ML-r²SCAN gives Sc and Si on each other's sites in Sc2SiS in Cmcm (charge: 0) a ΔE for site exchange of a nearby atom pair of 5.13 eV.
ML-r²SCAN predicts that Zn and Sr on each other's sites in ZnSr3Sc in P21/c (charge: 0) has a ΔE for site exchange of a nearby atom pair of 1.58 eV.
ML-r²SCAN gives one tin and one silicon atom with their lattice sites swapped in ordered ZrSn0.25Si0.75 in P21/m, no. 11 (charge: 0) a ΔE for site exchange of a nearby atom pair of 0.53 eV.
ML-r²SCAN gives one dysprosium and one magnesium atom with their lattice sites swapped in DyMgPd in P-62m, no. 189 (charge: 0) a ΔE for site exchange of a nearby atom pair of 0.82 eV.
ML-r²SCAN gives one platinum and one silicon atom with their lattice sites swapped in OPtSi2 in Cmcm, no. 63 (charge: 0) a ΔE for site exchange of a nearby atom pair of 2.94 eV.
ML-r²SCAN predicts that Na and Li on each other's sites in NaLiZnSe2 in P3m1 (charge: 0) has a ΔE for site exchange of a nearby atom pair of 0.52 eV.
ML-r²SCAN+rVV10 predicts that As and Ge on each other's sites in GeAs4Te7 in P-3m1 (charge: 0) has a ΔE for site exchange of a nearby atom pair of 0.03 eV.
ML-r²SCAN predicts that one germanium and one iridium atom with their lattice sites swapped in GeIr in Pnma, no. 62 (charge: 0) has a ΔE for site exchange of a nearby atom pair of 2.76 eV.
ML-r²SCAN gives one silicon and one beryllium atom with their lattice sites swapped in Be2Lu2O11SiTi2 in P312, no. 149 (charge: 0) a ΔE for site exchange of a nearby atom pair of 1.07 eV.
ML-r²SCAN gives C and B on each other's sites in SiB24C in P-4n2 (charge: 0) a ΔE for site exchange of a nearby atom pair of 0.29 eV.
ML-r²SCAN predicts that one copper and one silicon atom with their lattice sites swapped in CuLa3S7Si in P63, no. 173 (charge: 0) has a ΔE for site exchange of a nearby atom pair of 2.76 eV.
ML-r²SCAN predicts that one silver and one silicon atom with their lattice sites swapped in AgBa2Mg3Si8Zr5 in P1, no. 1 (charge: 0) has a ΔE for site exchange of a nearby atom pair of 0.57 eV.
ML-r²SCAN gives Pt and Mg on each other's sites in Mg8Pt2Au in Immm (charge: 0) a ΔE for site exchange of a nearby atom pair of 1.76 eV.
ML-r²SCAN predicts that one cobalt and one scandium atom with their lattice sites swapped in CCoSc2 in R-3m, no. 166 (charge: 0) has a ΔE for site exchange of a nearby atom pair of 2.97 eV.
ML-r²SCAN gives one nickel and one indium atom with their lattice sites swapped in Ga2In2NiPd5Ta in P4/mmm, no. 123 (charge: 0) a ΔE for site exchange of a nearby atom pair of 1.00 eV.
ML-r²SCAN gives one magnesium and one copper atom with their lattice sites swapped in CuIn3Mg12 in P4/mmm, no. 123 (charge: 0) a ΔE for site exchange of a nearby atom pair of 0.11 eV.
ML-r²SCAN+rVV10 predicts that S and Se on each other's sites in As4Se3S3 in P21/m (charge: 0) has a ΔE for site exchange of a nearby atom pair of -0.04 eV.
ML-r²SCAN predicts that one aluminum and one bismuth atom with their lattice sites swapped in mullite-type Al4Bi2O9 (charge: 0) has a ΔE for site exchange of a nearby atom pair of 3.14 eV.
ML-r²SCAN predicts that C and Ba on each other's sites in C4H4BaO6 in P212121 (charge: 0) has a ΔE for site exchange of a nearby atom pair of 6.57 eV.
ML-r²SCAN+rVV10 predicts that one hydrogen and one sulfur atom with their lattice sites swapped in C5H8S2 in P21/c, no. 14 (charge: 0) has a ΔE for site exchange of a nearby atom pair of 1.51 eV.
ML-r²SCAN predicts that one chromium and one yttrium atom with their lattice sites swapped in Cr4O15Y2 in P4/mmm, no. 123 (charge: 0) has a ΔE for site exchange of a nearby atom pair of 4.50 eV.
ML-r²SCAN+rVV10 gives one aluminum and one copper atom with their lattice sites swapped in chalcopyrite AlCuTe2 (charge: 0) a ΔE for site exchange of a nearby atom pair of 1.04 eV.
ML-r²SCAN gives one magnesium and one manganese atom with their lattice sites swapped in Mg5MnRh6 in Cmmm, no. 65 (charge: 0) a ΔE for site exchange of a nearby atom pair of 0.04 eV.
ML-r²SCAN gives one vanadium and one magnesium atom with their lattice sites swapped in CdMg2O8V2 in P21/c, no. 14 (charge: 0) a ΔE for site exchange of a nearby atom pair of 2.86 eV.
ML-r²SCAN gives one strontium and one germanium atom with their lattice sites swapped in GeO4Sr2 in Pnma, no. 62 (charge: 0) a ΔE for site exchange of a nearby atom pair of 5.08 eV.
ML-r²SCAN gives one cobalt and one copper atom with their lattice sites swapped in Co2CuSe4 in Fd-3m, no. 227 (charge: 0) a ΔE for site exchange of a nearby atom pair of 0.50 eV.
ML-r²SCAN predicts that one vanadium and one technetium atom with their lattice sites swapped in MoTc2V6 in P-3m1, no. 164 (charge: 0) has a ΔE for site exchange of a nearby atom pair of 0.04 eV.
ML-r²SCAN predicts that one carbon and one holmium atom with their lattice sites swapped in CHo3Tl in Pm-3m, no. 221 (charge: 0) has a ΔE for site exchange of a nearby atom pair of 9.75 eV.
ML-r²SCAN gives one silver and one strontium atom with their lattice sites swapped in Ag4Sr3 in Pm, no. 6 (charge: 0) a ΔE for site exchange of a nearby atom pair of 2.02 eV.
ML-r²SCAN predicts that one lanthanum and one boron atom with their lattice sites swapped in BFeLa in I4/mmm, no. 139 (charge: 0) has a ΔE for site exchange of a nearby atom pair of 4.87 eV.
ML-r²SCAN+rVV10 predicts that one palladium and one boron atom with their lattice sites swapped in B6Co20Pd3 in Fm-3m, no. 225 (charge: 0) has a ΔE for site exchange of a nearby atom pair of 1.51 eV.
ML-r²SCAN predicts that one palladium and one germanium atom with their lattice sites swapped in CeGe2Pd2 in I4/mmm, no. 139 (charge: 0) has a ΔE for site exchange of a nearby atom pair of 1.30 eV.